Provenance: each value below was estimated by a machine-learned model emulating the named method, and none was calculated or measured. Some random noise has been added.

Estimated HSE06 | an interstitial Cr atom held at a vacancy whose nearest neighbours include four S in Si (remark: all defects neutral) | stepwise interstitial binding energy | 0.3 eV
With the estimated HSE06 functional, the sequential binding energy (energy with which the preformed neutral cluster holds one further neutral interstitial) for Si containing the Al_i defect attached to a vacant site bordered by one Be in substitutional positions works out to 5.4 eV.
System: a pair of adjacent defects in SiGe, ordered as zinc blende (the real alloy is random) comprising substitutional Sb on the Ge site and Br at a site normally held by Si; functional: estimated HSE06; pairing energy (isolated neutral defects minus neutral pair, positive if bound): 1.1 eV.
The short answer is that the estimated HSE06 binding energy (separated minus paired, all defects neutral) for a single Bi atom replacing Si with S on the Si sublattice as its nearest neighbour in silicon is 0.73 eV.
The estimated HSE06 total binding energy (fully separated minus clustered, neutral charge states throughout) for a vacancy decorated with two Te and two P on adjacent substitutional sites in germanium is 7.3 eV.
